Estimates for ideal, clean interfaces

1. BiGaO<sub>3</sub>(100) (Pcca)/PtF<sub>4</sub>(010) (Fdd2) interface: surrogate r²SCAN+rVV10 work of separation W<sub>sep</sub> 1.06 J/m2
2. Ibam SiSe2(010) on P-4m2 AlGaAs2(100) [zincblende (110)]: surrogate r²SCAN+rVV10 work of separation W<sub>sep</sub> 0.2 J/m2
3. YPd<sub>3</sub>(100) (Pm-3m)/Ta<sub>2</sub>Si(101) (I4/mcm) interface: surrogate r²SCAN+rVV10 work of separation W<sub>sep</sub> 4.09 J/m2
4. BiFeO<sub>3</sub>(11-20) (R3c)/SrZrO<sub>3</sub>(001) (Pnma) interface: surrogate r²SCAN+rVV10 work of separation W<sub>sep</sub> 2.54 J/m2
5. HoRh(100) (Pm-3m)/HfSi<sub>2</sub>(010) (Cmcm) interface: surrogate r²SCAN+rVV10 work of separation W<sub>sep</sub> 4.94 J/m2
6. Nb<sub>2</sub>AlC(0001) (P6<sub>3</sub>/mmc)/Na<sub>3</sub>Sb(0001) (P6<sub>3</sub>/mmc) interface: surrogate r²SCAN+rVV10 (remark: this method failed a lab check: work of separation) work of separation W<sub>sep</sub> 1.39 J/m2
7. I4/mcm Cr5B3(001) on Fm-3m Co(100): surrogate r²SCAN+rVV10 work of separation W<sub>sep</sub> 6.31 J/m2
8. P63/mmc Cr2AlC(0001) on Fm-3m ScAs(100): surrogate r²SCAN+rVV10 work of separation W<sub>sep</sub> 3.04 J/m2